Properties predicted by machine learning for possibly hypothetical materials (not first-principles results):

* MgTi3O7 in I41: ML-DFT-r2SCAN mean linear CTE at 300 K 4.8 ×10⁻⁶ K⁻¹
* TmSmO3 in Ibca: ML-DFT-r2SCAN mean linear CTE at 300 K 6.6 ×10⁻⁶ K⁻¹
* CoLuO3 in R-3c: ML-r²SCAN, quasi-harmonic to first order average linear CTE at 300 K (r2SCAN) 7.0 ×10⁻⁶ K⁻¹
* Fe19Ge12 in C2: ML-r²SCAN, quasi-harmonic to first order average linear CTE at 300 K (r2SCAN) 14.2 ×10⁻⁶ K⁻¹